trigonal Pd3InY4La3N2 (space group P3m1) by ML-r²SCAN → electron-phonon resistivity at 300 K 111 μΩ·cm
BiGaO3/LaGaxSc1−xO3 (x = 0.75) (substrate: AgNbO3(001)) by an ML model of a dielectric-dependent hybrid+SOC (remark: this method failed a lab check) → CBO (LaGa0.75Sc0.25O3 − BiGaO3) 2.25 eV
Re(10-11) covered by LuNiSb(110), coincidence cell 4 by ML-r2SCAN+rVV10 (remark: this method failed a lab check) → work of separation 3.64 J m⁻²
monoclinic CdZn4MgRb4S8 (space group C2/m) by ML-r²SCAN → electron band mass 0.30 mₑ
monoclinic LiGeSbO5 (space group C2/c) by ML-r²SCAN → ε_elec from r2SCAN 3.35
orthorhombic ZnMgO2 (space group Pmc2_1), Mg-site Mn, growth conditions giving the lowest defect formation energy by ML-r2SCAN with HSE06 band edges (remark: further charges may be stable) → formation energy ΔEf with the Fermi level at the center of the bandgap -0.26 eV
hexagonal KAs4O6Cl(11-21) surface (space group P6/mmm) by an ML model of the study of adsorption in HSE06 (starting from r2SCAN's structures) → CO adsorption energy (HSE06) -0.14 eV
monoclinic ZrHfMg2(010) surface (space group P2_1/m) by ML-r²SCAN → work function φ 3.83 eV